Estimated by a model fitted to DFT

ML-predicted r²SCAN+rVV10 run on PtTe (0001) grown on Ta (100) finished: work of separation per unit area = 2.52 J/m2
ML-predicted r²SCAN+rVV10 run on PtP2 (100) grown on AlGaAs2 (001) [zincblende (100)] finished: work of separation per unit area = 1.51 J/m2
ML-predicted r²SCAN+rVV10 run on P63/mmc Ta3AlC2(0001) on Fm-3m Au(111) finished: work of separation per unit area = 4.02 J/m2
ML-predicted r²SCAN+rVV10 run on Pm-3m ErMg(100) on Fm-3m Pd(111) finished: work of separation per unit area = 4.48 J/m2
ML-predicted r²SCAN+rVV10 run on Au (100) grown on InGaSb2 (100) [zincblende (110)] (remark: this method failed a lab check: work of separation) finished: work of separation per unit area = 1.47 J/m2
ML-predicted r²SCAN+rVV10 run on Na(110) on LiTaO3(11−20) (lithium niobate structure) (remark: this method failed a lab check: a work of adhesion's change between two substrates) finished: interface separation energy = 0.99 J/m2
ML-predicted r²SCAN+rVV10 run on Co2MnGa (110) grown on Sc4C3 (110) (remark: this method failed a lab check: work of separation) finished: work of separation per unit area = 2.94 J/m2
ML-predicted r²SCAN+rVV10 run on Ir (110) grown on Hf (10-10) finished: work of separation per unit area = 6.35 J/m2
ML-predicted r²SCAN+rVV10 run on RbDyO2 (10-14) grown on ZnTe (110) finished: work of separation per unit area = 0.49 J/m2
ML-predicted r²SCAN+rVV10 run on InF3 (0001) grown on ZnTiO3 (0001) finished: work of separation per unit area = 1.2 J/m2
ML-predicted r²SCAN+rVV10 run on LaPt2 (111) grown on Au (111) finished: work of separation per unit area = 2.72 J/m2
ML-predicted r²SCAN+rVV10 run on Ru (0001) deposited on Fe2P-structured Pd2Si (10−11) (remark: this method has passed no lab check, and failed one on pairs that react) finished: interface separation energy = 3.61 J/m2
ML-predicted r²SCAN+rVV10 run on P63/mmc Zn(10-10) on Fd-3m Si(100) (remark: this method failed a lab check: work of separation) finished: work of separation per unit area = 1.54 J/m2
ML-predicted r²SCAN+rVV10 run on Cmcm HfGe2(010) on P4/mmm NbIr(100) finished: work of separation per unit area = 4.5 J/m2
ML-predicted r²SCAN+rVV10 run on YH2 (110) grown on Al (100) finished: work of separation per unit area = 1.45 J/m2
ML-predicted r²SCAN+rVV10 run on LaCuO3 (11-20) grown on ZrB12 (100) finished: work of separation per unit area = 3.75 J/m2
ML-predicted r²SCAN+rVV10 run on Pm-3m SrHg(100) on Pm-3m ScRh3(111) finished: work of separation per unit area = 2.33 J/m2
ML-predicted r²SCAN+rVV10 run on Ti5Al2C3 (0001) grown on PdGe (011) finished: work of separation per unit area = 3.51 J/m2
ML-predicted r²SCAN+rVV10 run on Pm-3m YPt3(111) on P4/nmm PbClF(001) (remark: this method failed a lab check: work of separation) finished: work of separation per unit area = 0.83 J/m2
ML-predicted r²SCAN+rVV10 run on Ti2GaN (0001) grown on Bi2O2Te (103) (remark: this method failed a lab check: work of separation) finished: work of separation per unit area = 3.65 J/m2
ML-predicted r²SCAN+rVV10 run on I41md TaAs(103) on I4/m Ti4O5(101) finished: work of separation per unit area = 2.79 J/m2
ML-predicted r²SCAN+rVV10 run on orthorhombic BaTiO3 (010) grown on ZnAl2O4 (110) finished: work of separation per unit area = 2.77 J/m2
ML-predicted r²SCAN+rVV10 run on Pm-3n V3Sb(100) on Fm-3m NaF(100) (remark: this method failed a lab check: work of separation) finished: work of separation per unit area = 0.65 J/m2
ML-predicted r²SCAN+rVV10 run on Pnma LaInO3(100) on Pna21 BiInO3(100) finished: work of separation per unit area = 2.47 J/m2